monolayer SnO in contact with NbS₂ by ML-r2SCAN+rVV10 → unrelaxed W_sep 0.30 J/m^2
ZnInHfN₃ in P6₃mc, #186 by ML-DFT-r2SCAN → estimated band-gap energy 1.23 eV
Ba₆AlCoRu₄O₁₈ in Pbam, #55 by ML-DFT-r2SCAN → effective hole mass 7.8 m₀
Ba₂BiInS₅ in Cmc2₁, #36, lead-on-bismuth substitution by ML-r2SCAN+rVV10 with HSE06 band edges (remark: further charges may be stable) → ε(0/−) − Ev 0.59 eV
NdTm₃S₆ in P2₁/m, #11, hydrogen interstitial by an ML model of the study of a defect (r2SCAN, against HSE06's band edges) (remark: further charges may be stable) → defect formation energy E_f (EF at midgap, most favorable chemical potentials) 1.04 eV
NdNi₂Sn₂ in I4/mmm, #139 by ML-DFT-r2SCAN → enthalpy of formation -0.49 eV/atom
amorphous Hf₀.₅₃Al₀.₂₄Sr₀.₁₅Si₀.₀₈Ox by ML-r2SCAN+rVV10 (remark: a learned potential made the glass) → density 6.78 g/cm^3
Au(001) coating on CrB-type NbB(010) by ML-r2SCAN+rVV10 (remark: this method failed a lab check) → ideal work of separation 3.71 J/m^2
ZrAu2Pt5 in I4/mmm by ML-DFT-r2SCAN → enthalpy of formation -0.54 eV/atom
SiGe (Ge content 40.625%)–MgSSe (Se content 93.75%) heterointerface, strained to InP (001) by ML-HSE06 + spin-orbit coupling (remark: this method failed a lab check) → CBM of MgS₀.₀₆₂₅Se₀.₉₃₇₅ relative to Si₀.₅₉₃₇₅Ge₀.₄₀₆₂₅ 0.80 eV
ZnGeO3 in R-3, Zn migration by the vacancy mechanism, charge: 2, path: the easiest by ML-r2SCAN on a learned potential's paths → migration energy 0.71 eV
amorphous indium tin gallium oxide (Sn/(In+Sn+Ga) = 0.38, Ga/(In+Sn+Ga) = 0.18) by ML-DFT-r2SCAN (remark: a learned potential made the glass) → static relative permittivity 15.0
amorphous Al₀.₄₄Ta₀.₄₂Si₀.₁₄Ox by ML-r2SCAN+rVV10 (remark: a learned potential made the glass) → formation energy -3.06 eV/atom
CaSnO₃(112̄0) surface in R3c, #161, from the bulk band edges by ML-DFT-r2SCAN → IP 7.56 eV
HgCeN in P4/nmm, #129, neutral nitrogen vacancy defect, nitrogen-rich environment by ML-DFT-r2SCAN → energy of formation 2.02 eV
W(110) on Ga2O3(0001) (corundum structure) by ML-r2SCAN+rVV10 with HSE06 band edges → n-type barrier height 1.16 eV
Fm-3m TaN(100) on Fm-3m SrO(100), fit 2 by ML-r2SCAN+rVV10 (remark: this method failed a lab check) → ideal work of separation 0.85 J/m^2
Na₃GaP₂ in P2₁/c, #14, phosphorus vacancy defect by ML-DFT-HSE06 (remark: further charges may be stable) → ε(+/0) − Ev 1.22 eV
Rb₂GeAs₂ in Ibam, #72 by ML-DFT-HSE06 → estimated band-gap energy 1.51 eV
Ga₄SiO₈ in C2/m, #12, cobalt-on-gallium substitution by ML-DD-RSH-CAM (remark: further charges may be stable) → ε(0/−) − Ev 3.27 eV
Zr₃Ti₂VC₄(201̄) surface in C2, #5 by ML-r2SCAN+rVV10 → electron work function 3.68 eV
amorphous Zn59N24In17 oxide by ML-r2SCAN+rVV10 (remark: a learned potential made the glass) → density 5.47 g/cm^3
Ga₂Ti₂O₇(010) surface in C2/m, #12 by ML-DFT-r2SCAN → γ_surf 0.97 J/m^2
ScGa2 on β-Ga2O3(100) by ML-r2SCAN with HSE06 band edges (remark: this method failed a lab check) → n-type barrier height 0.00 eV